Estimated by a model fitted to DFT

Calculations on the Zr(0001)/cubic CdSe(111)A interface with estimated r2SCAN+rVV10 (remark: this method failed a lab check: work of separation) yield a work of separation of 2.6 J/m².
Calculations on the TiC(001)/CuPd(110) interface with estimated r2SCAN+rVV10 (remark: this method has passed no lab check, and failed one on pairs that react) yield a work of separation of 2.7 J/m².
With estimated r2SCAN+rVV10, we obtain for the InGaSb2(100) [zincblende (110)]/CuAlS2(110) interface a work of separation of 0.3 J/m².
With estimated r2SCAN+rVV10, we obtain for the VB2(10-12)/Sr4As2O(001) interface (remark: this method failed a lab check: work of separation) a work of separation of 1.5 J/m².
Calculations on the ThRh3(100)/ZnGa2Te4(100) interface with estimated r2SCAN+rVV10 (remark: this method failed a lab check: work of separation) yield a work of separation of 2.8 J/m².
Calculations on the Nb5Te4(110)/MgF2(100) interface with estimated r2SCAN+rVV10 (remark: this method failed a lab check: work of separation) yield a work of separation of 0.4 J/m².
With estimated r2SCAN+rVV10, we obtain for Pmmn TaNi3(001) on P6/mmm CoSn(10-10) a work of separation of 4.2 J/m².
Calculations on the VNi3(112)/Ba3P14(010) interface with estimated r2SCAN+rVV10 (remark: this method failed a lab check: work of separation) yield a work of separation of 2.2 J/m².
With estimated r2SCAN+rVV10, we obtain for Pmmn Cu3Sn(001) on P42/mnm GeO2(101) (remark: this method failed a lab check: work of separation) a work of separation of 0.8 J/m².
With estimated r2SCAN+rVV10, we obtain for the YPd3(100)/CoB(210) interface a work of separation of 3.8 J/m².
Calculations on the WSi2(110)/Cs2Se3(110) interface with estimated r2SCAN+rVV10 (remark: this method failed a lab check: work of separation) yield a work of separation of 1.1 J/m².
Calculations on the Mo3B2(110)/CuInTe2(110) interface with estimated r2SCAN+rVV10 (remark: this method failed a lab check: work of separation) yield a work of separation of 2.5 J/m².
Calculations on Fm-3m ZrC(100) on R-3m Ba2PCl(10-14) with estimated r2SCAN+rVV10 (remark: this method failed a lab check: work of separation) yield a work of separation of 1 J/m².
Calculations on the Li(111)/Th(100) interface with estimated r2SCAN+rVV10 yield a work of separation of 1.2 J/m².
With estimated r2SCAN+rVV10, we obtain for the TiAl(001)/cubic HfO2(110) interface (remark: this method failed a lab check: work of separation) a work of separation of 2.6 J/m².
Calculations on the SiO2(001) [I-42d]/ZnAl2Se4(001) interface with estimated r2SCAN+rVV10 yield a work of separation of 1.2 J/m².
With estimated r2SCAN+rVV10, we obtain for Im-3m W(110) on R-3m Sb2Te3(0001) (remark: this method failed a lab check: work of separation) a work of separation of 1.8 J/m².
Calculations on the MgF2(100)/Sn(100) interface with estimated r2SCAN+rVV10 (remark: this method failed a lab check: a work of adhesion's change between two substrates) yield a work of separation of 0.3 J/m².
With estimated r2SCAN+rVV10, we obtain for the YSi(111)/CuBS2(110) interface (remark: this method failed a lab check: work of separation) a work of separation of 1.4 J/m².
Calculations on R-3m Ca2AsI(10-11) on P63/mmc BaAgP(0001) with estimated r2SCAN+rVV10 yield a work of separation of 0.8 J/m².
Calculations on Cu(111) on C-ended Ti3AlC(001) (antiperovskite structure) with estimated r2SCAN+rVV10 (remark: this method has passed no lab check, and failed one on pairs that react) yield a work of separation of 2.8 J/m².
Calculations on the Pb(111)/HfSi2(010) interface with estimated r2SCAN+rVV10 yield a work of separation of 2 J/m².
With estimated r2SCAN+rVV10, we obtain for the HoMg(100)/SmRh(110) interface a work of separation of 2.7 J/m².
With estimated r2SCAN+rVV10, we obtain for Fm-3m ZrC(100) on P42/mmc PtS(110) (remark: this method failed a lab check: work of separation) a work of separation of 1.7 J/m².
With estimated r2SCAN+rVV10, we obtain for Y(0001) on BeO(11−20) (wurtzite structure) (remark: this method failed a lab check: a work of adhesion's change between two substrates) a work of separation of 1.2 J/m².
With estimated r2SCAN+rVV10, we obtain for the Zr3AlN(010)/TbHg(110) interface a work of separation of 3 J/m².
Calculations on the KBr(001)/Ag(001) interface with estimated r2SCAN+rVV10 (remark: this method failed a lab check: a work of adhesion's change between two substrates) yield a work of separation of 0.4 J/m².
Calculations on the Y3Ge5(011)/SiS2(110) interface with estimated r2SCAN+rVV10 (remark: this method failed a lab check: work of separation) yield a work of separation of 0.5 J/m².
Calculations on the CoSn(0001)/TiSe2(0001) interface with estimated r2SCAN+rVV10 yield a work of separation of 1.3 J/m².
Calculations on the NbIr3(111)/ZnPtF6(01-12) interface with estimated r2SCAN+rVV10 (remark: this method failed a lab check: work of separation) yield a work of separation of 1.4 J/m².
Calculations on the KLaS2(10-14)/CdZnTe2(100) [zincblende (110)] interface with estimated r2SCAN+rVV10 yield a work of separation of 0.4 J/m².
With estimated r2SCAN+rVV10, we obtain for the Li(100)/Li2ZrF6(20-21) interface (remark: this method failed a lab check: work of separation) a work of separation of 0.5 J/m².